1. orthorhombic AuTa2W (Cmmm): ML-r2SCAN meta-GGA reflectance (650 nm) 59.6 %